Machine-learning estimates for real and hypothetical materials (not simulated directly):

formula & symmetry & case & theory & remark & result \\
\hline
GaN channel with an a-La$_{0.7}$Nb$_{0.3}$O$_{1.8}$ dielectric & - & - & ML-r²SCAN with hybrid band edges & a learned potential made the glass; this method failed a lab check & conduction band discontinuity ΔE$_{c}$ (positive if higher in La$_{0.7}$Nb$_{0.3}$O$_{1.8}$) 1.59 eV \\
triclinic Zr$_{8}$Fe$_{4}$As$_{8}$Pt$_{3}$Rh & No. 1 & - & ML-r2SCAN & - & ΔH$_{f}$ -0.93 eV atom⁻¹ \\
Ta2Ni on Si(111), with segregated Sn & - & - & ML-r²SCAN with HSE06 band edges & this method failed a lab check & n-type barrier height 0.50 eV \\
Cd(10$\bar{1}$0)/1L-GaSe & - & - & ML-r²SCAN+rVV10 with HSE06 band edges & this method failed a lab check & n-type barrier height 0.73 eV \\
orthorhombic CdZn$_{4}$Te$_{4}$Se & No. 44 & point defect v$_{\mathrm{Cd}}$, Δμ at the growth limit of lowest defect ΔH$_{f}$ & ML-r²SCAN+rVV10 with HSE06 band edges & further charges may be stable & formation energy (E$_{F}$ = E$_{g}$/2) 0.63 eV \\
cubic GaP(110)/tetragonal HfO$_{2}$(100) heterostructure, coincidence cell 3 & - & - & ML-r²SCAN+rVV10 with HSE06 band edges & - & valence band discontinuity ΔE$_{v}$ (positive if higher in GaP) 3.35 eV \\
Mo(110) on MoSi$_{2}$(101) (molybdenum disilicide structure) & - & - & ML-r²SCAN+rVV10 & this method failed a lab check & ideal work of separation 4.60 J/m2 \\
non-crystalline (Ta$_{2}$O$_{5}$)$_{0.724}$(TiO$_{2}$)$_{0.276}$ & - & - & ML-r²SCAN with HSE06's shift & a learned potential made the glass; this method failed a lab check & predicted E$_{g}$ (Tauc) 4.47 eV \\
orthorhombic Cs$_{2}$P$_{3}$(111)/hexagonal MoTe$_{2}$(0001) heterostructure & - & - & ML-r²SCAN+rVV10 with HSE06 band edges & - & valence band discontinuity ΔE$_{v}$ (positive if higher in Cs$_{2}$P$_{3}$) 0.88 eV \\
monoclinic Ba$_{2}$MgAl$_{2}$As$_{4}$ & No. 12 & point defect Al$_{\mathrm{Mg}}$ & ML-r²SCAN+rVV10 with HSE06 band edges & further charges may be stable & (+1/0) level relative to the valence band maximum 0.85 eV \\
Li5SbSe & P63/mmc & at 300 K & ML-r²SCAN+rVV10 & - & isotopically pure κ$_{ph}$ 2.46 W/m·K \\
cubic TiFeRuSi & No. 216 & point defect As$_{\mathrm{Si}}$ & ML-HSE06 & further charges may be stable & (+1/0) level relative to the valence band maximum 1.28 eV \\